Approximate values from a learned model (not first-principles results):

CuGeNO (space group Pmc2<sub>1</sub>) by ML-DFT (r2SCAN) -> mean lattice thermal conductivity with one isotope of each element at 300 K by the Boltzmann equation in r2SCAN 30 W/(m K)
Ba<sub>2</sub>MgO<sub>15</sub>SrY<sub>6</sub>Zn<sub>2</sub> (space group Pnma), for T = 300 K by ML-DFT (r2SCAN) -> isotopically pure lattice thermal conductivity 2.7 W/(m K)
Cu<sub>2</sub>H<sub>3</sub>Rb (space group Cmcm), for T = 300 K by ML-DFT (r2SCAN) -> isotopically pure lattice thermal conductivity 1.4 W/(m K)
Cd<sub>3</sub>GeHg<sub>3</sub>S<sub>12</sub>Sb<sub>3</sub>Tl (space group R3), temperature: 300 by ML-r2SCAN+rVV10 -> mean lattice thermal conductivity with one isotope of each element at 300 K by the Boltzmann equation in r2SCAN 0.3 W/(m K)
Sr5Y2Te2Se6 (space group P-3m1), at 300 K by ML-r2SCAN+rVV10 -> isotopically pure lattice thermal conductivity 4 W/(m K)
F<sub>6</sub>IrKZn (space group P-31c), for T = 300 K by ML-DFT (r2SCAN) -> isotopically pure lattice thermal conductivity 1.8 W/(m K)
AlCdO<sub>4</sub>Sc (space group Imma), for T = 300 K by ML-DFT (r2SCAN) -> isotopically pure lattice thermal conductivity 11 W/(m K)
B<sub>3</sub>S<sub>6</sub>Y (space group R3), for T = 300 K by ML-DFT (r2SCAN) -> isotopically pure lattice thermal conductivity 4 W/(m K)
Cu<sub>2</sub>Se<sub>2</sub>SnTe<sub>2</sub>Zn (space group C2), for T = 300 K by ML-DFT (r2SCAN) -> isotopically pure lattice thermal conductivity 7 W/(m K)
Cs<sub>3</sub>Dy<sub>4</sub>NaO<sub>8</sub> (space group Pm), for T = 300 K by ML-DFT (r2SCAN) -> isotopically pure lattice thermal conductivity 3 W/(m K)
Ca<sub>3</sub>Co<sub>2</sub>F<sub>21</sub>Sc<sub>3</sub> (space group C2/c), for T = 300 K by ML-r2SCAN+U -> isotopically pure lattice thermal conductivity 1.5 W/(m K)
K<sub>2</sub>Li<sub>2</sub>S<sub>4</sub>Th (space group C2/m), for T = 300 K by ML-DFT (r2SCAN) -> isotopically pure lattice thermal conductivity 2.0 W/(m K)
Sr2MgGa4SiO11 (space group P21) by ML-DFT (r2SCAN) -> mean lattice thermal conductivity with one isotope of each element at 300 K by the Boltzmann equation in r2SCAN 1.5 W/(m K)
Be2Zn10Ge3O15 (space group P21/c) by ML-DFT (r2SCAN) -> mean lattice thermal conductivity with one isotope of each element at 300 K by the Boltzmann equation in r2SCAN 5 W/(m K)
Cd<sub>3</sub>Ge<sub>2</sub>O<sub>7</sub> (space group P2<sub>1</sub>/c), for T = 300 K by ML-DFT (r2SCAN) -> isotopically pure lattice thermal conductivity 1.5 W/(m K)
Bi<sub>2</sub>GeHgS<sub>3</sub>Se (space group Cm), for T = 300 K by ML-DFT (r2SCAN) -> isotopically pure lattice thermal conductivity 0.7 W/(m K)
GaO<sub>6</sub>Rh<sub>3</sub> (space group Pc), temperature: 300 by ML-DFT (r2SCAN) -> mean lattice thermal conductivity with one isotope of each element at 300 K by the Boltzmann equation in r2SCAN 28 W/(m K)
As<sub>4</sub>Si<sub>11</sub> (space group P1) by ML-DFT (r2SCAN) -> mean lattice thermal conductivity with one isotope of each element at 300 K by the Boltzmann equation in r2SCAN 32 W/(m K)
Al<sub>5</sub>GeN<sub>5</sub>O<sub>2</sub> (space group P6<sub>3</sub>mc), for T = 300 K by ML-DFT (r2SCAN) -> isotopically pure lattice thermal conductivity 84 W/(m K)
Ag<sub>2</sub>Hf<sub>3</sub>O<sub>7</sub> (space group Cmc2<sub>1</sub>), temperature: 300 by ML-DFT (r2SCAN) -> mean lattice thermal conductivity with one isotope of each element at 300 K by the Boltzmann equation in r2SCAN 1.7 W/(m K)
Ba<sub>2</sub>GaOSb (space group P2<sub>1</sub>/m), for T = 300 K by ML-r2SCAN+rVV10 -> isotopically pure lattice thermal conductivity 2.5 W/(m K)
CaLaO<sub>2</sub>S<sub>2</sub>Sc (space group C2/c), for T = 300 K by ML-r2SCAN+rVV10 -> isotopically pure lattice thermal conductivity 4 W/(m K)
Ag<sub>2</sub>Ga<sub>2</sub>OTe<sub>3</sub> (space group C2) by ML-DFT (r2SCAN) -> mean lattice thermal conductivity with one isotope of each element at 300 K by the Boltzmann equation in r2SCAN 0.8 W/(m K)
Ca<sub>2</sub>GeTe<sub>4</sub>Zn (space group I-42m) by ML-r2SCAN+rVV10 -> mean lattice thermal conductivity with one isotope of each element at 300 K by the Boltzmann equation in r2SCAN 0.8 W/(m K)
Au<sub>3</sub>CsIn<sub>3</sub>PPdS<sub>10</sub> (space group P-1), for T = 300 K by ML-DFT (r2SCAN) -> isotopically pure lattice thermal conductivity 0.6 W/(m K)
GeKSb (space group P6<sub>3</sub>mc), for T = 300 K by ML-r2SCAN+rVV10 -> isotopically pure lattice thermal conductivity 3.1 W/(m K)
Ba<sub>2</sub>Ga<sub>2</sub>MnO<sub>6</sub> (space group C2/m), for T = 300 K by ML-r2SCAN+U -> isotopically pure lattice thermal conductivity 2.4 W/(m K)
CdGeO<sub>5</sub>Pb (space group C2/c), for T = 300 K by ML-DFT (r2SCAN) -> isotopically pure lattice thermal conductivity 2.5 W/(m K)
Ba2ThV3Cu3PdO18 (space group P4/nmm), at 300 K by ML-DFT (r2SCAN) -> isotopically pure lattice thermal conductivity 2.4 W/(m K)
K2Ni(H2V2O7)2·2H2O (space group P-1), at 300 K by ML-r2SCAN+U -> isotopically pure lattice thermal conductivity 1.4 W/(m K)
CoNb<sub>2</sub>O<sub>14</sub>S<sub>5</sub>Sn (space group P6<sub>3</sub>mc), for T = 300 K by ML-DFT (r2SCAN) -> isotopically pure lattice thermal conductivity 1.1 W/(m K)
Rb6Sr4Sc3U2RhS18 (space group C2/m) by ML-r2SCAN+rVV10 -> mean lattice thermal conductivity with one isotope of each element at 300 K by the Boltzmann equation in r2SCAN 1.5 W/(m K)